Machine-learning estimates, not calculations

estimated r2SCAN+rVV10 predicts that cubic YPt3 (100) deposited on orthorhombic LaRh (001) has a work per unit area to separate the interface into two free surfaces of 3.59 J m⁻².
estimated r2SCAN+rVV10 predicts that P4/mmm FePt(001) on P-3m1 CaZn2As2(0001) (remark: this method failed a lab check: work of separation) has a work per unit area to separate the interface into two free surfaces of 2.46 J m⁻².
estimated r2SCAN+rVV10 predicts that cubic Rb2Te (111) deposited on trigonal SrMg2N2 (0001) has a work per unit area to separate the interface into two free surfaces of 0.38 J m⁻².
estimated r2SCAN+rVV10 predicts that Ni2B (112) with a Hf (0001) overlayer (remark: this method has passed no lab check, and failed one on pairs that react) has a reversible work per unit area to separate the interface into two free surfaces of 5.01 J m⁻².
estimated r2SCAN+rVV10 gives trigonal ZrTe2 (0001) deposited on cubic AcH2 (111) a work per unit area to separate the interface into two free surfaces of 1.51 J m⁻².
estimated r2SCAN+rVV10 gives hexagonal CoSn (0001) deposited on cubic Ta (110) a work per unit area to separate the interface into two free surfaces of 5.07 J m⁻².
estimated r2SCAN+rVV10 gives cubic V (100) deposited on orthorhombic InPO4 (011) (remark: this method failed a lab check: work of separation) a work per unit area to separate the interface into two free surfaces of 2.72 J m⁻².
estimated r2SCAN+rVV10 gives tetragonal Ti5Te4 (100) deposited on cubic YAg (110) a work per unit area to separate the interface into two free surfaces of 1.1 J m⁻².
estimated r2SCAN+rVV10 gives tetragonal CuAl2 (101) deposited on hexagonal Pt2Si3 (10-10) a work per unit area to separate the interface into two free surfaces of 2.27 J m⁻².
estimated r2SCAN+rVV10 predicts that TiO2 (101) [P4_2/mnm] deposited on rhombohedral La4Ti3O12 (01-12) has a work per unit area to separate the interface into two free surfaces of 1.49 J m⁻².
estimated r2SCAN+rVV10 gives Fm-3m ScSb(100) on Pnnm RuSb2(101) (remark: this method failed a lab check: work of separation) a work per unit area to separate the interface into two free surfaces of 1.34 J m⁻².
estimated r2SCAN+rVV10 predicts that Fm-3m Al(110) on P63/mmc PtSb(10-11) has a work per unit area to separate the interface into two free surfaces of 3.03 J m⁻².
estimated r2SCAN+rVV10 predicts that F-43m YNiSb(110) on P42/nmc HfO2(100) has a work per unit area to separate the interface into two free surfaces of 1.55 J m⁻².
estimated r2SCAN+rVV10 predicts that tetragonal Sn (101) deposited on rhombohedral Zr3O (10-11) has a work per unit area to separate the interface into two free surfaces of 2.7 J m⁻².
estimated r2SCAN+rVV10 predicts that hexagonal Ti (10-11) deposited on tetragonal VNi3 (112) has a work per unit area to separate the interface into two free surfaces of 4.98 J m⁻².
estimated r2SCAN+rVV10 predicts that baddeleyite-structured ZrO2 (−111) with an Al (001) overlayer (remark: this method failed a lab check: a work of adhesion's change between two substrates) has a reversible work per unit area to separate the interface into two free surfaces of 1.26 J m⁻².